Ag2Cs3F4 (P2/m); ML-r²SCAN, quasi-harmonic to first order; average linear CTE at 300 K (r2SCAN) 28.4 10⁻⁶/K
GaAs0.375Sb0.625/InAs0.75Sb0.25 on InP(001); ML-HSE06 + SOC (remark: this method failed a lab check); valence band lineup (first layer measured from the second layer) 0.02 eV